Approximate values: calculated results with some random noise added.

Method: approximate HSE06 with spin–orbit coupling; property: valence-band offset (In0.1875Ga0.8125As minus InAs0.6875P0.3125); structure: the InGaAs (18.75% In)–InAsP (31.25% P) heterointerface, (001) orientation, at the in-plane lattice constant of InP; value: about 0.17 eV.
Approximate HSE06 with spin–orbit coupling predicts the valence-band offset (In0.75Ga0.25As0.75Sb0.25 minus InAs) for In0.75Ga0.25As0.75Sb0.25/InAs on InAs(001) to be 0.34 eV.
The entry for the InGaAs (75% In)–In0.5Al0.5As0.625Sb0.375 heterointerface, (110) orientation, at the in-plane lattice constant of GaSb records the approximate HSE06 with spin–orbit coupling valence-band offset (In0.75Ga0.25As minus In0.5Al0.5As0.625Sb0.375) as about -0.17 eV.
At the approximate HSE06 with spin–orbit coupling level, the valence-band offset (Zn0.75Mg0.25S0.4375Te0.5625 minus Cd0.6875Mg0.3125S0.75Te0.25) for the Zn0.75Mg0.25S0.4375Te0.5625–Cd0.6875Mg0.3125S0.75Te0.25 heterointerface, (001) orientation, at the in-plane lattice constant of InP is about 0.3 eV.
According to approximate HSE06 with spin–orbit coupling, the valence-band offset (ZnSe0.875Te0.125 minus Zn0.6875Mg0.3125S0.4375Se0.5625) for ZnSe0.875Te0.125/Zn0.6875Mg0.3125S0.4375Se0.5625 on GaAs(001) equals about 0.70 eV.
Estimated valence-band offset (β-Al0.75In0.5Ga0.75O3 minus β-Al0.25Ga1.75O3) for the β-Al0.75In0.5Ga0.75O3–β-(Al0.125Ga0.875)2O3 heterointerface, (010) orientation, at the in-plane lattice constant of β-Al0.25Ga1.75O3 (remark: this method failed a lab check: barrier for holes) (approximate dielectric-dependent hybrid with spin–orbit coupling): about 0.02 eV.
The approximate HSE06 with spin–orbit coupling functional places the valence-band offset (Al0.9375Ga0.0625N minus In0.125Al0.625Ga0.25N) for Al0.9375Ga0.0625N/In0.125Al0.625Ga0.25N on AlN(10−10) (remark: this method failed a lab check: barrier for holes) at about -0.8 eV.
Using approximate HSE06 with spin–orbit coupling, we find that the valence-band offset (In0.875Al0.125P minus InAs0.375P0.625) for the InAlP (87.5% In)–InAsP (62.5% P) heterointerface, (001) orientation, at the in-plane lattice constant of InP is 0.09 eV.
Density functional theory with approximate HSE06 with spin–orbit coupling puts the valence-band offset (Al0.875Ga0.125As0.875P0.125 minus Al0.3125Ga0.6875As) for the Al0.875Ga0.125As0.875P0.125–AlGaAs (31.25% Al) heterointerface, (110) orientation, at the in-plane lattice constant of GaAs at -0.42 eV.
Q: What is the approximate HSE06 with spin–orbit coupling valence-band offset (GaP0.3125Sb0.6875 minus InP) for GaP0.3125Sb0.6875/InP on InP(001)? A: about 0.8 eV.
We report the approximate HSE06 with spin–orbit coupling valence-band offset (In0.1875Ga0.8125As0.1875Sb0.8125 minus Al0.6875Ga0.3125Sb) for the In0.1875Ga0.8125As0.1875Sb0.8125–AlGaSb (68.75% Al) heterointerface, (110) orientation, at the in-plane lattice constant of InAs as about 0.24 eV.
Approximate HSE06 with spin–orbit coupling puts the valence-band offset (Al0.125Ga0.875N minus GaN) for the AlGaN (12.5% Al)–gallium nitride heterointerface, (10−10) orientation, at the in-plane lattice constant of GaN (remark: this method failed a lab check: barrier for holes) at about 0.14 eV.
For the valence-band offset (Zn0.25Cd0.75S0.5Se0.5 minus Hg0.125Mg0.875S0.3125Se0.6875) for Zn0.25Cd0.75S0.5Se0.5/Hg0.125Mg0.875S0.3125Se0.6875 on InP(001), the approximate HSE06 with spin–orbit coupling value is 0.23 eV.
